formula & symmetry & functional & highest spin moment in any atom-centred sphere [μ_B] \\
\hline
Ga$_3$Rh$_4$Co & Pmmm & ML-r²SCAN & 2.25 \\
IrPd$_5$V$_2$ & Pbam & ML-r²SCAN & 1.70 \\
MgFe$_4$As$_4$O$_{16}$ & P$\bar{1}$ & ML-r2SCAN+U & 3.86 \\
Y3Nb3Zn8Ir2 & P3c1 & ML-r²SCAN & 0.40 \\
Si$_2$B$_2$MoIr$_3$ & Imm2 & ML-r²SCAN & 0.37 \\
AgPt$_6$V & P4/mmm & ML-r²SCAN & 1.20 \\
Al$_4$CuPtNa$_2$Ge$_2$ & P4mm & ML-r²SCAN & 0.30 \\
Tl$_{26}$H$_{30}$Cu$_2$N$_4$Se$_{10}$ & P$\bar{1}$ & ML-r2SCAN+rVV10 & 0.52 \\